Machine-learning estimates, not calculations

Q: What does ML-predicted r2SCAN+rVV10 give for an orthorhombic Fe₃Al₂Si₄(010)/cubic BaTe(100) stack (remark: this method failed a lab check: work of separation)?
A: The interfacial work of separation is 0.8 J m-2.

Q: What does ML-predicted r2SCAN+rVV10 give for Fm-3m Ir(110) on I4/mcm Mo5Si3(100)?
A: The interfacial work of separation is 5.5 J m-2.

Task: estimate the ML-predicted r2SCAN+rVV10 result for Fm-3m Ca(110) on C2/c Ta2O5(110) (remark: this method failed a lab check: work of separation).
Answer: interfacial work of separation 2.3 J m-2

Task: estimate the ML-predicted r2SCAN+rVV10 result for an orthorhombic HfSi(110)/hexagonal YCu₅(101̄0) stack.
Answer: interfacial work of separation 2.9 J m-2

Q: What does ML-predicted r2SCAN+rVV10 give for a tetragonal ZrO₂(001)/tetragonal CuAlS₂(110) stack?
A: The interfacial work of separation is 1.5 J m-2.

Task: estimate the ML-predicted r2SCAN+rVV10 result for Sn-ended Ti₂SnC(0001) with a Sn(100) overlayer (remark: this method has passed no lab check, and failed one on pairs that react).
Answer: interfacial work of separation 1.4 J m-2

Q: What does ML-predicted r2SCAN+rVV10 give for CeO₂(110) with a Sr(001) overlayer (remark: this method failed a lab check: a work of adhesion's change between two substrates)?
A: The interfacial work of separation is 2.1 J m-2.

Task: estimate the ML-predicted r2SCAN+rVV10 result for Ag(001) on TaB(111) (CrB structure) (remark: this method has passed no lab check, and failed one on pairs that react).
Answer: interfacial work of separation 2.7 J m-2

Q: What does ML-predicted r2SCAN+rVV10 give for a cubic TaC(100)/cubic Mo₃Ga(100) stack?
A: The interfacial work of separation is 3 J m-2.

Task: estimate the ML-predicted r2SCAN+rVV10 result for a cubic ZrMo₂(111)/hexagonal Zr₃Al₃C₅(0001) stack.
Answer: interfacial work of separation 3.2 J m-2

Q: What does ML-predicted r2SCAN+rVV10 give for P63/mmc WSe2(0001) on C2/m SrBi2O4(100)?
A: The interfacial work of separation is 0.3 J m-2.

Task: estimate the ML-predicted r2SCAN+rVV10 result for Pm-3m FeNi3(110) on R3m BaTiO3(11-20) (remark: this method failed a lab check: work of separation).
Answer: interfacial work of separation 1.5 J m-2

Q: What does ML-predicted r2SCAN+rVV10 give for a PbFCl-type LaSF(001)/cubic Mg₃NF₃(100) stack?
A: The interfacial work of separation is 1 J m-2.

Task: estimate the ML-predicted r2SCAN+rVV10 result for P6222 NbSi2(0001) on Pm-3m MgAg(110).
Answer: interfacial work of separation 2.3 J m-2

Task: estimate the ML-predicted r2SCAN+rVV10 result for a cubic ZnAl₂O₄(110)/cubic CdS(110) stack.
Answer: interfacial work of separation 1.1 J m-2

Task: estimate the ML-predicted r2SCAN+rVV10 result for a pyrite-type CuS₂(100)/orthorhombic Bi₂GeO₅(110) stack (remark: this method failed a lab check: work of separation).
Answer: interfacial work of separation 0.3 J m-2

Q: What does ML-predicted r2SCAN+rVV10 give for a cubic CoAl₂O₄(111)/orthorhombic LaGaO₃(110) stack?
A: The interfacial work of separation is 2.8 J m-2.

Q: What does ML-predicted r2SCAN+rVV10 give for R-3c Zr3O(10-11) on F-43m InP(110) (remark: this method failed a lab check: work of separation)?
A: The interfacial work of separation is 2.5 J m-2.

Q: What does ML-predicted r2SCAN+rVV10 give for I4/mmm Rb2CaH4(001) on P3121 BeF2(10-11)?
A: The interfacial work of separation is 0.4 J m-2.

Task: estimate the ML-predicted r2SCAN+rVV10 result for Fm-3m ZrC(100) on I41/a SrMoO4(001) (remark: this method failed a lab check: work of separation).
Answer: interfacial work of separation 0.7 J m-2

Q: What does ML-predicted r2SCAN+rVV10 give for I4/mcm Ta2Si(101) on Fm-3m LiF(100) (remark: this method failed a lab check: work of separation)?
A: The interfacial work of separation is 0.5 J m-2.

Task: estimate the ML-predicted r2SCAN+rVV10 result for a B2 TbMg(111)/trigonal Ta₂C(0001) stack.
Answer: interfacial work of separation 2.8 J m-2

Task: estimate the ML-predicted r2SCAN+rVV10 result for a cubic HfN(100)/triclinic HfZrO₄(001) [baddeleyite (001)] stack (remark: this method failed a lab check: work of separation).
Answer: interfacial work of separation 2.3 J m-2

Q: What does ML-predicted r2SCAN+rVV10 give for Al-ended Ta₂AlC(0001) with a Cu(111) overlayer (remark: this method has passed no lab check, and failed one on pairs that react)?
A: The interfacial work of separation is 3.4 J m-2.

Q: What does ML-predicted r2SCAN+rVV10 give for a tetragonal AgInSe₂(101)/tetragonal KInTe₂(211) stack?
A: The interfacial work of separation is 0.5 J m-2.

Task: estimate the ML-predicted r2SCAN+rVV10 result for a cubic FeCo(110)/rhombohedral Bi₂Te₃(0001) stack (remark: this method failed a lab check: work of separation).
Answer: interfacial work of separation 1.3 J m-2

Q: What does ML-predicted r2SCAN+rVV10 give for an α-Pt₂Si(101)/tetragonal Bi₂O₂Se(101) stack (remark: this method failed a lab check: work of separation)?
A: The interfacial work of separation is 0.9 J m-2.

Q: What does ML-predicted r2SCAN+rVV10 give for a fluorite-type PtIn₂(111)/bcc Mo(110) stack?
A: The interfacial work of separation is 2.7 J m-2.

Q: What does ML-predicted r2SCAN+rVV10 give for a monoclinic Cu₂SnS₃(010)/half-Heusler HoAuSn(110) stack?
A: The interfacial work of separation is 1.7 J m-2.

Q: What does ML-predicted r2SCAN+rVV10 give for a cubic Ba₃SnO(111)/β-Mg₂Si(111) stack (remark: this method failed a lab check: work of separation)?
A: The interfacial work of separation is 1.4 J m-2.

Task: estimate the ML-predicted r2SCAN+rVV10 result for a β-Mo₂N(001)/hexagonal Zr₃Al₃C₅(0001) stack.
Answer: interfacial work of separation 2.8 J m-2

Task: estimate the ML-predicted r2SCAN+rVV10 result for a hexagonal WC(112̄0)/rhombohedral InGaZnO₄(112̄0) stack (remark: this method failed a lab check: work of separation).
Answer: interfacial work of separation 2.5 J m-2